ML-r2SCAN gives Sr4Si10O23F2 (C2) (remark: without LO-TO splitting) a highest phonon wavenumber at q = 0 (without LO–TO splitting) of 1178 cm-1.

ML-r²SCAN with HSE06 band edges predicts that O vacancy in Na2LaInO4 (P-3m1) (remark: further charges may be stable) has a donor level (+/0) above Ev of 2.99 eV.

ML-r²SCAN+rVV10 with HSE06 band edges predicts that a PtTe2(0001) contact on BaO2(110), fit 4 (remark: this method failed a lab check) has an n-type Schottky barrier height of 2.52 eV.

ML-r2SCAN gives RbY3F10 (Fm-3m) an electronic part of the relative permittivity (εel) of 2.36.